Pd (100)/ML PtSe2 by ML-r2SCAN+rVV10 -> energy per unit area to separate the interface into unrelaxed slabs 1.8 J/m²
Rb2LiCo2Br2Cl5 in C2/m, #12 by ML-r2SCAN+U+rVV10 -> mh* 4 m_0
Nd2Zn6Pt2Au3 in P2, #3 by ML-r2SCAN meta-GGA -> resistivity ρ at 300 K 40 μΩ cm
Sc2ZrN3 in P2/m, (110) surface by an ML model of the study of adsorption in HSE06+D4 (starting from r2SCAN's structures) -> ΔE_ads of H (HSE06-D4) -0.1 eV
a-Te-Ge-Se (42 at.% Ge and 11 at.% Se, balance Te) by an ML model of a learned potential -> mass density 5.2 g/cm³
MoPd6Mn7Sb6Ta7Se in P1, #1 by ML-HSE06 hybrid DFT -> estimated E_gap 0.2 eV
a-La37.5Si5.6O35.9N21.1 by ML-r2SCAN+rVV10 (remark: a learned potential made the glass) -> Young modulus 76 GPa
Y on ZnTe (001) by ML-r2SCAN meta-GGA -> interface energy E_int -2.1 J/m²
Sr2Ag3Sn6 in P-62m by ML-r2SCAN meta-GGA -> B0 50 GPa
AuLiCl4 bilayer by ML-r2SCAN+rVV10 (remark: this method failed a lab check) -> ideal work of separation 0.21 J/m²
C5H9N2O8Y in C222_1, #20 by ML-G0W0 with spin-orbit coupling -> estimated E_gap 8.2 eV
Y5Ga2Cu9GeO16 in P-1 by ML-HSE06 hybrid DFT -> estimated E_gap 2.8 eV
LaSc3O6 in P2_1/c, #14, (10-1) facet by ML-r2SCAN meta-GGA -> surface energy per unit area 1.2 J/m²
Zr2IrN in P2_1/m, #11 by ML-r2SCAN meta-GGA -> estimated E_gap 0.0 eV
rhodium metal in Im-3m, #229, dilute limit of Al doping by ML-r2SCAN meta-GGA -> enthalpy of solution from the pure element -2.1 eV
Hf (10-10)/ML WSSe (Se side down) by ML-r2SCAN+rVV10 with HSE06 band edges (remark: this method failed a lab check) -> n-type Schottky barrier height 0.8 eV
crystalline AlW deposited on HfSiO4 by ML-r2SCAN meta-GGA (remark: a learned potential made the glass) -> work per unit area to separate the interface without relaxation 1.6 J/m²
YCIr in Imma, #74 by ML-r2SCAN meta-GGA -> B0 187 GPa
amorphous zinc aluminum indium oxide (Zn0.7Al0.24In0.06O1.15) by ML-r2SCAN+rVV10 (remark: a learned potential made the glass) -> mass density 5.0 g/cm³
tungsten, dilute limit of Zn doping by ML-r2SCAN meta-GGA -> enthalpy of solution from the pure element 1.2 eV
amorphous Ge49Zn19Hf19Ga13 oxide by ML-r2SCAN+rVV10 (remark: a learned potential made the glass) -> Young modulus 89 GPa
K3BAs2 in C2/c, #15, Fe dopant on a K site by ML-r2SCAN+rVV10 with HSE06 band edges (remark: further charges may be stable) -> transition level ε(1-/0) measured from the VBM 1.9 eV
a-Si-Se-Ge (31 at.% Se and 18 at.% Ge, balance Si) by ML-r2SCAN+rVV10 (remark: a learned potential made the glass) -> mass density 3.6 g/cm³
cuspidine (Ca4Si2O7F2), La dopant on a Ca site by ML-r2SCAN with HSE06 band edges (remark: further charges may be stable) -> transition level ε(0/1+) measured from the VBM 5.7 eV